A fitted model's guesses for real and hypothetical materials (not first-principles results)

Formula; Symmetry; Functional; Electronic dielectric constant
Dy(OH)2F; P21/m; ML-r2SCAN and r2SCAN+rVV10; 2.96